Predictions of a model fitted to DFT for materials that may not exist (not simulated directly)

Crystal & Symmetry & Case & Theory & Remark & Result \\
\hline
CrAg$_{2}$O$_{4}$ & Pbam & - & ML-r²SCAN & - & estimated band gap E$_{g}$ 0.32 eV \\
GaNi$_{2}$Zr$_{2}$S & I$\bar{4}$2d & - & ML-HSE06 & - & estimated band gap E$_{g}$ 0.00 eV \\
GaCuTeS & Cc & N substituting for S (N$_{S}$) & ML-DD-RSH-CAM & further charges may be stable & (-/0) CTL above the VBM 0.28 eV \\
Pd$_{4}$La$_{3}$ & R$\bar{3}$ & - & ML-PBEsol & - & estimated band gap E$_{g}$ 0.00 eV \\